Estimated by a model fitted to DFT

Formula, Space group, Case, Theory, Remark, Result
4H-silicon carbide, -, palladium substituting for carbon complexed with zinc substituting for carbon, estimated HSE06, -, binding energy (positive if they attract) (between neutral defects) 1.75 eV
monoclinic hafnia, -, "interstitial tungsten (W(i)) diffusion, q = +6", surrogate HSE06, -, migration barrier 2.44 eV
wurtzite GaN, P63mc, Cd on Ga's site next to Sr on Ga's site, surrogate HSE06, shallow levels aren't counted, transition level above valence band (+1/0) 0.16 eV
alpha-Al2O3, R-3c, Mo on Al's site next to interstitial Li, ML-HSE06, -, binding energy (positive if they attract) (Fermi level at the valence band's top) -1.07 eV